Properties predicted by machine learning for known or invented materials (not simulated directly):

| crystal | symmetry | system | theory | remark | result |
|---|---|---|---|---|---|
| Sc2Pa4Co2Si2O19 | P21, #4 | - | ML-r2SCAN shifted to the HSE06 gap | - | Abbe number 32 |
| GdCdAsO | P4/nmm, #129 | - | ML-r2SCAN with spin–orbit coupling | - | conduction-band spin splitting 0 meV |
| AsCaPt4 | Pmmm, #47 | - | ML-DFT (r2SCAN) | - | elastic constant C11 235 GPa |
| strontium zinc germanide Sr3ZnGe3 | C2/m, #12 | - | ML-DFT (r2SCAN) | - | ρ × λ (worst axis) 231 ×10⁻¹⁶ Ω m² |
| Au(111) [Fm-3m] on top of RbTmO2(0001) [R-3m], lattice match 4 | - | - | ML-r2SCAN+rVV10 | - | interface dipole (ID) 3.6 eV |
| chromium boride Cr5B | Pmmn, #59 | - | ML-DFT (r2SCAN) | - | d ln M/d ln V 2.7 |
| YLiPt intermetallic | Amm2, #38 | - | ML-DFT (r2SCAN) | - | V/N 19 Å3/atom |
| Ag15Ge4Cu | P4/mmm | - | ML-DFT (r2SCAN) | - | plasmonic figure of merit −ε′/ε″ at 633 nm 2.2 |
| ScSnSbO6 | P-31c, #163 | - | ML-DFT (r2SCAN) | - | vibrational contribution to the free energy at 100 K 72 meV per atom |
| In2GeS5 | Imm2, #44 | - | ML-DFT (r2SCAN) | - | magnetic moment 0.00 Bohr magnetons per atom |
| lithium nickel fluoride LiNiF4 | Pm, #6 | - | ML-HSE06, on the structure from r2SCAN+U, of the electrons alone, at long wavelengths | - | refractive index n 1.65 |
| CsBO2 | R-3c | - | ML-r2SCAN with spin–orbit coupling | - | valence-band spin-splitting energy 0.0 meV |
| YN | P63mc | - | ML-hybrid DFT (HSE06) | - | V/N 18 Å3/atom |
| KMoSbO5 | P21/c, #14 | - | ML-r2SCAN shifted to the HSE06 gap | - | absorption threshold for vertical transitions at α = 10 μm⁻¹ 4.7 eV |
| Cs6RaCl8 | Fm-3m | - | ML-r2SCAN+rVV10 | - | ρ_calc 3.3 g/cm^3 |
| MgSe2O5 | Pbcn, #60 | vanadium substituting for Mg, at the chemical potential limit most favorable to the defect | ML-r2SCAN with HSE06 band edges | further charges may be stable | E_f(q = -1, E_F = E_VBM) 5.6 eV |